Compound & Space group & System & Theory & Remark & Result \\
\hline
Zn(0001)/α-cristobalite-structured SiO$_2$(101) & - & - & ML-r²SCAN+rVV10 & this method failed a lab check & interfacial work of separation 0.25 J m⁻² \\
Ag$_5$Ca$_6$Li$_4$Br$_{18}$F$_{12}$ & C2/c & - & ML-r²SCAN & without LO-TO splitting & ω$_{max}$(Γ) 465 1/cm \\
amorphous Si40Ti31La29 oxide & - & - & an ML model of a learned potential & - & density 4.17 g/cm³ \\
Sn$_2$Cu$_2$ZnCaO$_8$ & Imma & - & ML-r²SCAN & without LO-TO splitting & ω$_{max}$(Γ) 679 1/cm \\
ZnCd$_2$Se$_3$ & Imm2 & Li at the Zn position (Li$_{Zn}$), Δμ at the growth limit of lowest defect ΔH$_f$ & ML-r²SCAN+rVV10 with HSE06 band edges & further charges may be stable & formation energy with the Fermi level at midgap 0.20 eV \\
RhFe$_2$Si$_2$ & P4/mbm & (301) facet & ML-r²SCAN & - & vacuum work function 4.69 eV \\
Hg$_{0.25}$Zn$_{0.25}$Mg$_{0.5}$Se/In$_{0.9375}$Al$_{0.0625}$As$_{0.6875}$P$_{0.3125}$ grown on InP(001) & - & - & ML-HSE06+SOC & this method failed a lab check & E$_c$(In$_{0.9375}$Al$_{0.0625}$As$_{0.6875}$P$_{0.3125}$) - E$_c$(Hg$_{0.25}$Zn$_{0.25}$Mg$_{0.5}$Se) -0.26 eV \\
Zn$_2$SrO$_2$ & I4$_1$/amd & - & ML-r²SCAN & - & κ$_L$ (avg., isotopically pure, 300 K, r2SCAN-BTE) 2.75 W/(m·K) \\